These calculated values have been blurred a little, so none is exact.

For a (11-22) Ru GB with O solute in interstitial void 1, the segregation energy per defect expected from approximate r2SCAN (Ansatz, on a learned potential's structure, mesh ang: 32) is about -0.1 eV.
[approximate r2SCAN (VASP, on a learned potential's structure, coarse mesh)] The segregation energy per defect for a Σ27(552) grain boundary in Mo with C in hole 2 and S for its tight atom is -2.31 eV.
Q: What is the approximate LDA (VASP, on a learned potential's structure, mesh ang: 32) segregation energy per defect for a (10-12) Ru GB with S solute in interstitial void 1? A: -1.44 eV.
Based on approximate r²SCAN, the segregation energy per defect for a Σ3(111) Rh GB with P inserted in cavity 1 is estimated at about -0.03 eV.
For a Σ13(510) grain boundary in Cu, second form, with its tight atom taken out, approximate r2SCAN+rVV10 (VASP, on a learned potential's structure, cutoff ev: 450, mesh ang: 32) gives the segregation energy per defect as -1.40 eV.
With approximate r2SCAN (VASP, on a learned potential's structure, cutoff ev: 450, mesh ang: 32), the segregation energy per defect for the C-decorated Cu Σ5(310) grain boundary (one C atom in each of interstitial voids 1 and 2) is -0.71 eV.
Entry for a Σ3(112) copper boundary with one C atom inserted in cavity 1 and another in cavity 2: approximate r2SCAN (VASP, on a learned potential's structure, cutoff ev: 450, mesh ang: 32) segregation energy per defect = -0.1 eV.
Approximate r²SCAN | a (11-22) Ru GB with O solute in interstitial void 1 | segregation energy per defect | about -0.28 eV
Using approximate r2SCAN (Ansatz, on a learned potential's structure, mesh ang: 32), we find that the segregation energy per defect for a Σ3(111) Mo GB with S inserted in cavity 1 is about -2.19 eV.
Our approximate r2SCAN (Ansatz, relaxing) estimate of the segregation energy per defect for a Σ17(530) grain boundary in W, second form, with B in hole 1 and C in hole 2 is about -3.48 eV.
Turning to the H-substituted Ir Σ27(115) grain boundary (structure II, tight site), the approximate r2SCAN (Ansatz, on a learned potential's structure, mesh ang: 24) segregation energy per defect amounts to -0.84 eV.
Turning to a Σ11(113) grain boundary in iridium with silicon replacing the host atom at the most spacious site, the approximate LDA (VASP, on a learned potential's structure, mesh ang: 32) segregation energy per defect amounts to about -0.4 eV.
Modelling the Rh Σ11(332) grain boundary with C at interstitial site 1 with approximate r²SCAN, one finds that the segregation energy per defect is -0.10 eV.
